* melt-quenched amorphous S-Ge-Te (29 at.% Ge and 7 at.% Te, balance S): ML-r2SCAN+rVV10 (remark: a learned potential made the glass) formation energy -0.22 eV/atom
* Pm-3m VIr3(100) on P-43m Cu3NbS4(100): ML-r2SCAN+rVV10 (remark: this method failed a lab check) work of separation 2.22 J/m²
* single-layer ZrS3 on a ZrN (100) electrode: ML-r2SCAN+rVV10 with HSE06 band edges (remark: this method failed a lab check) electron barrier 0.19 eV
* TaCoGa5 (space group No. 123): ML-r2SCAN meta-GGA formation energy -0.15 eV per atom